# ML estimates (not calculations)

orthorhombic SrAu2GeSe4 in I222, No. 23, Se vacancy hopping, ion charge: -2, path: the easiest / ML-HSE06 on a learned potential's paths / E_mig 0.68 eV
tetragonal Zr2CrB2 in P4/mbm, No. 127, diffusion of interstitial B, path: the easiest / ML-r2SCAN on a learned potential's paths / E_mig 1.31 eV
rhombohedral GeAl2Te4 in R-3m, No. 166, Ge vacancy hopping, ion charge: 2, path: the easiest / ML-r2SCAN+rVV10 on a learned potential's paths / E_mig 1.25 eV
C2H3ClCuN in Pnma, N migration by the interstitial mechanism, charge: 1, path: the easiest / ML-HSE06 on a learned potential's paths / E_mig 0.55 eV
tetragonal Mg2Ir5GeB2 in P4/mbm, No. 127, B vacancy hopping, path: the easiest / ML-r2SCAN on a learned potential's paths / E_mig 2.78 eV
cubic antiperovskite Ca3SbN, diffusion of interstitial Ca, ion charge: 2, path: the easiest / ML-HSE06 on a learned potential's paths / E_mig 0.34 eV
Sc2Se2S in R-3m, Sc migration by the interstitial mechanism, charge: 3, path: the easiest / ML-r2SCAN+rVV10 on a learned potential's paths / E_mig 1.94 eV
rhombohedral GaTi3N4 in R3m, No. 160, N vacancy hopping, path: the easiest / ML-r2SCAN on a learned potential's paths / E_mig 2.41 eV